Estimated by a model fitted to DFT

{"formula": "diamond-cubic Ge", "sg": "Fd-3m", "case": "C on Ge's site next to F on Ge's site", "xc": "ML-DFT-HSE06", "binding energy for C_Ge⁰ + F_Ge⁻¹ ⇌ (C_Ge-F_Ge)⁻¹ (positive if bound) [eV]": 0.9}
{"formula": "α-alumina", "case": "substitutional Ga on the O site complexed with substitutional N on the O site", "xc": "surrogate DFT-HSE06", "binding energy for Ga_O⁻¹ + N_O⁻¹ ⇌ (Ga_O-N_O)⁻² (positive if bound) [eV]": -0.04}
{"formula": "beta-silicon nitride", "sg": "P6₃/m", "case": "substitutional Li on the Si site complexed with substitutional S on the N site", "xc": "estimated DFT-HSE06", "binding energy for Li_Si⁰ + S_N⁺¹ ⇌ (Li_Si-S_N)⁺¹ (positive if bound) [eV]": 2.3}
{"formula": "ferroelectric orthorhombic hafnium oxide", "case": "substitutional Al on the Hf site complexed with a Hf-site vacancy", "xc": "ML-estimated DFT-HSE06", "binding energy for Fermi level at the host's own trapped hole's level (positive if bound) [eV]": 0.98}
{"formula": "4H-silicon carbide", "sg": "P6₃mc", "case": "substitutional Cr on the C site complexed with substitutional Ru on the C site", "xc": "ML-predicted DFT-HSE06", "binding energy for Fermi energy at the conduction band edge (positive if bound) [eV]": 0.76}
{"formula": "c-silicon", "case": "Au substitutional complexed with a Co substitutional", "xc": "surrogate DFT-HSE06", "binding energy for Fermi energy at mid-gap (positive if bound) [eV]": 1.35}
{"formula": "CaF2", "sg": "Fm-3m", "case": "B on Ca's site next to interstitial O", "xc": "surrogate DFT-HSE06", "binding energy for B_Ca⁺¹ + Oᵢ⁺¹ ⇌ (B_Ca-Oᵢ)⁺² (positive if bound) [eV]": 0.54}